Estimated by a model fitted to DFT

crystal; symmetry; case; method; result
rutile GeO2; -; empty O lattice site as a nearest neighbour of Ti occupying one Ge site; ML-estimated HSE06; energy gain upon Ti_Ge(0) + v_O(0) → Ti_Ge–v_O(0) 0.02 eV
4H-SiC; -; fluorine interstitial next to a manganese interstitial; ML-estimated HSE06; complex binding energy with E_F at the conduction band's bottom 0.56 eV
GaAs; F-43m; C atom at an interstitial site, q = -1, zinc-blende; ML-estimated r2SCAN; migration barrier 0.93 eV
wurtzite AlN; -; single Mn atom replacing Al as a nearest neighbour of the Y-on-Al substitution; surrogate HSE06; binding energy associated with Mn_Al(-1) + Y_Al(0) → Mn_Al–Y_Al(-1) 0.06 eV